* Ge₀.₁₅P₀.₀₅Te₀.₃₄S₀.₄₆ glass: ML-r2SCAN+rVV10 (remark: a learned potential made the glass) gravimetric density 3.84 g/cm^3
* ReTi₂LaBaNaO₉ (space group No. 156): ML-HSE06 hybrid DFT estimated E_gap 1.29 eV